Estimates, from a fitted model

Columns: ML-estimated band-gap energy [eV]; ML-estimated static dielectric constant; ML-estimated Young's modulus [GPa]; ML-estimated thermal conductivity λ [W/(m K)]
Na₃SBr: 3.46 7.8 37.5 2.13
Sr₂CrRe₀.₉₅Mn₀.₀₅O₆: 0.22 21.0 203 3.63
orthorhombic Zn₃Er₂As₄S₁₆ (Pbcn): 2.21 10.5 44.4 1.28
Pna21 Ag2ZnGeS4: 2.56 8.6 56 0.71
Li3Nd3Sc2Cd3S12: 2.35 19.0 80 1.18
Cs₂SrV₃.₈₈P₀.₁₂O₁₂: 2.86 10.2 57 1.40
Li₂.₅₅Cu₀.₄₅Sb: 1.13 14.5 67 2.44
Nd₃W₀.₅Mo₀.₅Cl₃O₆: 3.22 17.5 113 1.46